Compound  Symmetry  Functional  Remark  top zone-centre optical mode [cm^-1]
TaTl2F7  C2/c  ML-r2SCAN  without LO-TO splitting  664